junction between AlAsSb (Sb content 12.5%) and Al0.625Ga0.375As0.375P0.625, pseudomorphic on GaAs(110)
functional: ML-HSE06 + SOC
remark: this method failed a lab check
E_c(second layer) - E_c(first layer): 0.1 eV